Formula & Symmetry & Case & Functional & Remark & Result \\
\hline
K8TaNb7P2S14 & C222 & W_Nb & ML-r²SCAN+rVV10 with HSE06 band edges & further charges may be stable & ε(0/+) − Ev 0.92 eV \\
a-Fe65Bi20B15 & - & - & ML-DFT (r2SCAN) & a learned potential made the glass; the modulus is about 15% above a fully relaxed glass's & Young's modulus of elasticity 84 GPa \\
AgNiSbTe3 & P212121 & Ag_Ni & ML-r²SCAN with HSE06 band edges & further charges may be stable & ε(−/0) − Ev 0.39 eV \\
non-crystalline Te56Si25Se19 & - & - & ML-r²SCAN+D3 & a learned potential made the glass & energy of formation per atom -0.07 eV atom⁻¹ \\
amorphous Al42Ca25B18Zr15 oxynitride with 28% N & - & - & ML-DFT (r2SCAN) & a learned potential made the glass & zero-frequency dielectric constant 11.6 \\
Sr2CuO2Br & R-3m & - & ML-hybrid DFT (HSE06) & - & predicted band gap 4.15 eV \\
largely disordered LaMo in contact with a-HfO2 & - & - & ML-DFT (r2SCAN) & a learned potential made the glass & unrelaxed Wad 3.43 J/m2 \\
orthorhombic perovskite-structured CaTiO3 (100)/Ru (0001) interface & - & - & ML-r²SCAN+rVV10 with HSE06 band edges & - & barrier height ΦBn 0.27 eV \\